Estimates from a network trained on simulations for materials that may not exist (not simulated directly).

Q: What does ML-DFT-r2SCAN give for a (010) slab of La3CoO6 (No. 36)?
A: The surface energy σ is 0.9 J/m^2.

Task: estimate the ML-r²SCAN+rVV10 result for Bi6Nb5Se16 (No. 8).
Answer: predicted band gap 0.0 eV

Task: estimate the ML-DFT-r2SCAN result for Sn5Ge2Os2Se2S8 (No. 35).
Answer: optical dielectric constant 12

Task: estimate the ML-r²SCAN+rVV10 with HSE06 band edges result for R32 Ni3Se2(11-20) on Fm-3m BaS(100) (remark: this method failed a lab check).
Answer: Schottky barrier Φ_n 1.1 eV

Task: estimate the ML model of the study of a defect (r²SCAN, against HSE06's band edges, with one trapped carrier's self-interaction removed) result for S at an interstitial site in RbNbOCl4 (No. 5) (remark: further charges may be stable).
Answer: defect formation energy at mid-gap under the most favorable growth conditions 1.0 eV

Task: estimate the ML-DFT-r2SCAN result for a neutral Pt vacancy in Pt3In (Pm-3m) (Pt-rich).
Answer: formation energy E_f 1.0 eV

Task: estimate the ML-DFT-r2SCAN result for Sr and Ge on each other's sites in Sr2Ga2Ge3 (Cmcm) (charge: 0).
Answer: swap energy ΔE_swap for two nearby atoms 2.5 eV

Task: estimate the ML-DFT-r2SCAN result for a dilute W solute in Cr (Im-3m).
Answer: solution enthalpy referenced to the pure solute element 0.8 eV